Estimated by a model fitted to DFT

ML-HSE06 gives the In_Si–Zn_Si pair in zinc blende Si0.5Ge0.5 [F-43m, No. 216] (an ordered alloy) a binding energy (positive = bound) for In_Si^- + Zn_Si^0 → (In_Si–Zn_Si)^- of 0.09 eV.
surrogate HSE06 predicts that Cl on As's site next to interstitial Ni in zinc-blende GaAs [F-43m] has a binding energy (positive = bound) for n-type limit, E_F = E_c of 0.43 eV.
ML-estimated r2SCAN gives diffusion of O-site N via O vacancies in cubic In2O3 [Ia-3, No. 206] (bixbyite, charge state +3) a migration barrier of 1.45 eV.
ML-predicted HSE06 predicts that Ga on B's site next to Zn on B's site in h-BN [P63/mmc] (remark: shallow levels aren't counted) has a trap level E_t − E_v (0/-) of 1.89 eV.
ML-predicted HSE06 predicts that Si on Zn's site next to Ti on Zn's site in wurtzite ZnO [P63mc] has a binding energy (positive = bound) for Si_Zn^2+ + Ti_Zn^2+ → (Si_Zn–Ti_Zn)^4+ of -1.7 eV.
surrogate HSE06 predicts that Ba on Hf's site next to Na on Hf's site in monoclinic HfO2 [P21/c] has a binding energy (positive = bound) for E_F = E_v + E_g/2 of -0.73 eV.
surrogate r2SCAN gives diffusion of Ga-site Ca via Ga vacancies in cubic GaSb [F-43m, No. 216] (zinc-blende, charge state +2) a migration barrier of 1.79 eV.
estimated HSE06 gives La on Hf's site next to interstitial Be in HfSiO4 [I41/amd] a binding energy (positive = bound) for La_Hf^- + Be_i^0 → (La_Hf–Be_i)^- of 0.31 eV.
estimated HSE06 predicts that the C_Ga–F_i pair in wurtzite GaN (remark: shallow levels aren't counted) has a trap level E_t − E_v (+/0) of 0.93 eV.
ML-estimated HSE06 gives the C_Si–Mn_i pair in diamond cubic Si [Fd-3m, No. 227] a binding energy (positive = bound) for neutral defects of 0.19 eV.
ML-predicted HSE06 predicts that the Ca_Zr–W_Zr pair in monoclinic ZrO2 [P21/c, No. 14] has a binding energy (positive = bound) for Ca_Zr^2- + W_Zr^2+ → (Ca_Zr–W_Zr)^0 of 1.1 eV.
surrogate HSE06 predicts that the K_Ga–Li_Ga pair in monoclinic Ga2O3 (remark: shallow levels aren't counted) has a trap level E_t − E_v (-/2-) of 2.11 eV.
ML-predicted HSE06 predicts that the F_i–H_i pair in cubic diamond (C) (remark: shallow levels aren't counted) has a trap depth E_c − E_t (-/2-) of 0.26 eV.
ML-predicted HSE06 gives Co migration by the interstitial mechanism in Cu2O [Pn-3m] (cuprite, charge 0) a migration barrier of 0.55 eV.
ML-estimated HSE06 gives Se on N's site next to Zr on Si's site in beta-Si3N4 [P63/m] a binding energy (positive = bound) for Se_N^- + Zr_Si^2- → (Se_N–Zr_Si)^3- of 0.19 eV.
ML-estimated HSE06 gives the Cl_As–Zr_B pair in cubic BAs a binding energy (positive = bound) for neutral defects of 1.23 eV.
ML-HSE06 gives B interstitial migration in cubic CdTe [F-43m, No. 216] (zinc-blende, charge state 0) a migration barrier of 0.84 eV.
estimated HSE06 predicts that the Li_Zn–Zr_Zn pair in zinc blende ZnTe (remark: shallow levels aren't counted) has a trap level E_t − E_v (+/-) of 1.58 eV.
ML-estimated r2SCAN gives Ta migration by the interstitial mechanism in WS2 [P63/mmc] (bulk 2H, charge -1) a migration barrier of 1.5 eV.
ML-estimated HSE06 gives Na on Y's site next to Sr on Y's site in cubic Y2O3 [Ia-3] (remark: shallow levels aren't counted) a trap level E_t − E_v (-/2-) of 1.46 eV.
surrogate HSE06 predicts that the Cl_Se–Ti_W pair in 2H-WSe2 has a binding energy (positive = bound) for n-type limit, E_F = E_c of 1.2 eV.
ML-predicted HSE06 gives the Na_Zr–Sc_Hf pair in monoclinic ordered Hf0.5Zr0.5O2 [Pc, No. 7] (an ordered alloy) (remark: shallow levels aren't counted) a trap level E_t − E_v (0/-) of 1.04 eV.
estimated HSE06 gives the Na_Zn–Zn_Ga pair in monoclinic ZnGaInO4 [P2/m, No. 10] (an ordered alloy) (remark: shallow levels aren't counted) a trap level E_t − E_v (-/2-) of 1.16 eV.
ML-estimated HSE06 predicts that the N_O–Si_La pair in hexagonal La2O3 [P-3m1, No. 164] (remark: shallow levels aren't counted) has a trap depth E_c − E_t (0/2-) of 0.56 eV.
surrogate HSE06 gives the Cu_Ge–Ti_Ge pair in diamond-cubic Ge [Fd-3m, No. 227] (remark: shallow levels aren't counted) a trap level E_t − E_v (-/3-) of 0.69 eV.
estimated HSE06 predicts that the Mg_Si–Nb_C pair in 4H-SiC has a binding energy (positive = bound) for neutral defects of 3.97 eV.
surrogate HSE06 gives the Re_Ti–Si_Sr pair in tetragonal TiSrO3 (remark: shallow levels aren't counted) a trap level E_t − E_v (2+/+) of 2.98 eV.
estimated HSE06 gives F on P's site next to S on P's site in zinc-blende GaP [F-43m] a binding energy (positive = bound) for F_P^0 + S_P^+ → (F_P–S_P)^+ of 0.57 eV.
ML-estimated HSE06 predicts that As on Al's site next to interstitial H in α-Al2O3 [R-3c] (remark: shallow levels aren't counted) has a trap level E_t − E_v (-/3-) of 6.73 eV.
ML-estimated r2SCAN predicts that Zr interstitial migration in cubic Sc2O3 [Ia-3, No. 206] (bixbyite, charge state +2) has a migration barrier of 2.24 eV.
ML-HSE06 predicts that the Ni_Ge–S_O pair in α-quartz GeO2 [P3121, No. 152] has a binding energy (positive = bound) for n-type limit, E_F = E_c of 0.92 eV.
ML-predicted HSE06 gives the Hf_Ca–Y_Ca pair in cubic CaF2 [Fm-3m, No. 225] (remark: shallow levels aren't counted) a trap level E_t − E_v (+/0) of 8.58 eV.